Within ML-r2SCAN+rVV10, Im-3m W(110) on Pm-3m TaIr3(100) (remark: this method failed a lab check) is found to have a work of separation of 6.38 J/m2.
Within ML-GGA-PBEsol, Sc3Re2GeB2 (Fmm2) is found to have a resistivity ρ at 300 K of 64 μΩ·cm.